Estimated by a model fitted to DFT

{"compound": "hexagonal La(0001) covered by hexagonal HfB2(0001)", "method": "ML-r2SCAN+rVV10", "work of separation [J/m²]": 3.98}
{"compound": "cubic ZnSe(110) covered by antifluorite Na2Te(110)", "method": "ML-r2SCAN+rVV10", "work of separation [J/m²]": 0.45}
{"compound": "N-terminated MoN(11−20) (δ-MoN structure)–Cr(110) interface", "method": "ML-r2SCAN+rVV10", "remark": "this method has passed no lab check, and failed one on pairs that react", "work of separation [J/m²]": 3.36}
{"compound": "Im-3m W(111) on Fm-3m AgCl(110)", "method": "ML-r2SCAN+rVV10", "remark": "this method failed a lab check: work of separation", "work of separation [J/m²]": 2.23}